tetragonal Ca2Au3ZnIn4 (space group P-4m2, No. 115) | ML-DFT (r2SCAN) | plasma frequency: 5.66 eV
a-HfO2-SiO2-Bi2O3 (molar ratio 73.1:19.4:7.5) | ML-r²SCAN+rVV10 (remark: a learned potential made the glass) | density: 8.09 g/cm³